# Neural-network predictions for real and hypothetical materials (not first-principles results)

When Mn3Sn2Te2 [#147] is calculated with ML-r2SCAN, the elastic constant (C12) is 25 GPa.

We ran ML-r2SCAN on K2CeTe3 [#12] and found that its vibrational free energy (1000 K) is -536 meV/atom.

We ran ML-DD-r2SCANH with spin-orbit coupling on GaSn2Br5 [Cmcm] and found that its excess of the least direct gap over the band gap by DD-r2SCANH is 0.06 eV.

We ran ML-r2SCAN+U on CdLaFeWO6 [P21] and found that its lead of parallel spins over the best other order is -15 meV per magnetic atom.

We ran ML-r2SCAN on Na8Ta9N18 [#12] and found that its states at Fermi level is 0.21 per eV per atom.

When SrLi4BeGe2Te8 [#82] is calculated with ML-r2SCAN+rVV10, the hole mass (in the ab plane) is 0.7 m_e.

We ran ML-r2SCAN on Fe5Co2Al7 [#65] and found that its resistivity times mean free path is 26 ×10⁻¹⁶ Ω m².

When ZnNpO3 [#74] is calculated with ML-r2SCAN shifted to the HSE06 gap, the direct absorption at 589 nm is 0 per μm.